{"compound": "amorphous aluminum barium silicon oxide (Ba/(Al+Ba+Si) = 0.12, Si/(Al+Ba+Si) = 0.1)", "method": "ML-r²SCAN", "remark": "a learned potential made the glass", "εs": 8.6}
{"compound": "Si(111)/VB2 interface", "method": "ML-r2SCAN with HSE06 band edges", "remark": "this method failed a lab check", "n-type Schottky barrier height [eV]": 0.56}
{"compound": "Cmcm CaSO4(001) on Fdd2 Ag2O3(110)", "method": "ML-r2SCAN+rVV10", "remark": "this method failed a lab check", "work of separation (WoS) [J m-2]": 0.81}
{"compound": "SrF2", "space_group": "P63/mmc", "system": "(11-24) surface", "method": "ML-r²SCAN", "VBM depth below vacuum [eV]": 7.05}
{"compound": "tetragonal LaSr3Pt4", "space_group": "#123", "method": "ML-r²SCAN", "shear modulus [GPa]": 26.7}
{"compound": "trigonal Mg4Nb2O9", "space_group": "#165", "system": "H interstitial", "method": "an ML model of the study of a defect (r2SCAN, against HSE06's band edges)", "remark": "further charges may be stable", "mid-gap defect formation energy in the most favourable chemical-potential limit [eV]": 0.54}
{"compound": "tetragonal LaMoSbO6", "space_group": "#113", "system": "(100) face, from the bulk band edges", "method": "ML-r²SCAN", "VBM depth below vacuum [eV]": 6.94}
{"compound": "InGaAs (In fraction 0.125)–In0.0625Al0.375Ga0.5625As heterointerface, pseudomorphic on GaAs(001)", "method": "ML-HSE06 + spin-orbit coupling", "remark": "this method failed a lab check", "valence band offset of the first layer with respect to the second layer [eV]": 0.24}
{"compound": "monoclinic La2AlN3", "space_group": "#15", "method": "ML-r2SCANh", "remark": "without LO-TO splitting", "ω_max(Γ) [1/cm]": 846}
{"compound": "TaS2(0001) with a Co2AlSi2(11-20) overlayer, lattice match 2", "method": "ML-r2SCAN+rVV10", "remark": "this method failed a lab check", "work of separation (WoS) [J m-2]": 1.20}
{"compound": "CaHf on amorphous Al2O3", "method": "ML-r²SCAN", "remark": "a learned potential made the glass; this method failed a lab check", "effective work function (EWF) [eV]": 3.28}
{"compound": "amorphous Ta78Zn11Hf7Ba4 oxide", "method": "ML-r2SCAN with HSE06's shift", "remark": "a learned potential made the glass; this method failed a lab check", "predicted Eg (Tauc) [eV]": 4.71}